{"compound": "Pm-3n V3Si(100) on Fm-3m GeTe(100)", "method": "ML-r2SCAN+rVV10 with HSE06 band edges", "remark": "this method failed a lab check", "Schottky barrier Φ_n [eV]": 0.40}
{"compound": "Pm-3m ScAl3(100) on P212121 Rb2S5(001)", "method": "ML-r2SCAN+rVV10 with HSE06 band edges", "remark": "this method failed a lab check", "Schottky barrier Φ_n [eV]": 1.26}
{"compound": "P-31m Ta2N(11-2-1) on Fm-3m CaO(100)", "method": "ML-r2SCAN+rVV10 with HSE06 band edges", "remark": "this method failed a lab check", "Schottky barrier Φ_n [eV]": 1.09}
{"compound": "P63/mcm Zr5Ge3(10-10) on P63mc GaN(11-20)", "method": "ML-r2SCAN+rVV10 with HSE06 band edges", "remark": "this method failed a lab check", "Schottky barrier Φ_n [eV]": 0.99}